Estimates from a network trained on simulations for possibly hypothetical materials (not first-principles results).

Calculations on cubic ScPtSb(110) on a tetragonal tin dioxide (100) substrate with ML-r²SCAN+rVV10 with HSE06 band edges yield an E_c(film) - E_c(substrate) of 1.5 eV.